# Neural-network predictions for possibly hypothetical materials (not first-principles results)

Formula & Space group & Functional & Valence-band separation E$_{v1}$ − E$_{v2}$ [eV] \\
\hline
rubidium tetrafluoroaurate (RbAuF$_4$) & I4/mcm & ML-r²SCAN & 0.001 \\
K2NaAsBr6 & R-3 & ML-r²SCAN+rVV10 & 0.428 \\
KGaI2Br2 & P1 & ML-r²SCAN+rVV10 & 0.037 \\
Ge14H9ClN4O2 & P-4 & ML-r²SCAN+rVV10 & 0.032 \\
potassium cobalt molybdenum oxide KCoMo$_2$O$_8$ & P$\bar{3}$m1 & ML-r²SCAN & 0.034 \\
copper indium hafnium selenide CuInHfSe$_4$ & Imma & ML-r²SCAN & 0.005 \\
selenium monoxide (SeO) & P1 & ML-r²SCAN+rVV10 & 0.643 \\
Cs2NaSrCl5 & P-1 & ML-r²SCAN+rVV10 & 0.002 \\
C$_{17}$H$_{14}$BrNO & P2$_1$ & ML-r²SCAN+rVV10 & 0.002 \\
potassium rubidium chloride K$_5$Rb$_3$Cl$_8$ & R$\bar{3}$m & ML-r²SCAN+rVV10 & 0.000 \\
Fr$_2$SrP$_2$O$_6$ & R$\bar{3}$m & ML-r²SCAN & 0.511 \\
LaHfO2(AsO4) & P2/c & ML-r²SCAN & 0.000 \\
FrRb$_3$Li$_{12}$Nd$_8$Te$_{20}$ & Pmn2$_1$ & ML-r²SCAN+rVV10 & 0.014 \\
CaAuAlO4 & P212121 & ML-r²SCAN & 0.003 \\
strontium scandium fluoride SrSc$_2$F$_8$ & C2/m & ML-r²SCAN & 0.150 \\
SrAc2SnO6 & R-3 & ML-r²SCAN & 0.180 \\
sodium mercury oxide NaHgO & C2/m & ML-r²SCAN+rVV10 & 0.735 \\
PaSeSBr & R3m & ML-r²SCAN+rVV10 & 0.171 \\
tin selenide Sn$_2$Se$_5$ & I4/m & ML-r²SCAN+rVV10 & 0.109 \\
CeSbO$_3$ & Pnma & ML-r²SCAN+rVV10 & 0.001 \\
rubidium scandium zinc telluride RbScZnTe$_3$ & Cmcm & ML-r²SCAN+rVV10 & 0.117 \\
cadmium aluminum selenide Cd$_3$Al$_2$Se$_6$ & R3 & ML-r²SCAN & 0.076 \\
copper potassium phosphide CuKP & Pnma & ML-r²SCAN & 0.005 \\
orthorhombic UP₂S₇ & Fddd & ML-r²SCAN+rVV10 & 0.003 \\